ML estimates

In$_{0.0625}$Al$_{0.6875}$Ga$_{0.25}$N/In$_{0.25}$Al$_{0.1875}$Ga$_{0.5625}$N on a (0001) GaN substrate
functional: ML-HSE06 + spin-orbit coupling
predicted energy gap of In$_{0.0625}$Al$_{0.6875}$Ga$_{0.25}$N: 4.3 eV

In0.25Al0.125Ga0.625N/Al0.125Ga0.875N on GaN(0001)
functional: ML-HSE06 + spin-orbit coupling
predicted energy gap of In$_{0.25}$Al$_{0.125}$Ga$_{0.625}$N: 2.5 eV

InAsP (P content 93.75%)/GaP on a (001) GaAs substrate
functional: ML-HSE06 + spin-orbit coupling
predicted energy gap of InAs$_{0.0625}$P$_{0.9375}$: 1.3 eV

GaSb/In$_{0.25}$Ga$_{0.75}$P$_{0.25}$Sb$_{0.75}$ on a (001) GaSb substrate
functional: ML-HSE06 + spin-orbit coupling
predicted energy gap of GaSb: 0.6 eV

InAlAs (In content 50%)/InGaP (In content 62.5%) on a (001) InP substrate
functional: ML-HSE06 + spin-orbit coupling
predicted energy gap of In$_{0.5}$Al$_{0.5}$As: 1.4 eV

In$_{0.875}$Al$_{0.125}$As$_{0.5}$P$_{0.5}$/AlAs on a (110) AlP substrate
functional: ML-HSE06 + spin-orbit coupling
predicted energy gap of In$_{0.875}$Al$_{0.125}$As$_{0.5}$P$_{0.5}$: 0.7 eV

GaAs/GaP on a (110) GaAs substrate
functional: ML-HSE06 + spin-orbit coupling
predicted energy gap of GaAs: 1.3 eV

Mg$_{0.375}$Cd$_{0.125}$Zn$_{0.5}$O/InGaN (In content 18.75%) on a (10−10) ZnO substrate
functional: ML-HSE06 + spin-orbit coupling
predicted energy gap of Mg$_{0.375}$Cd$_{0.125}$Zn$_{0.5}$O: 3.1 eV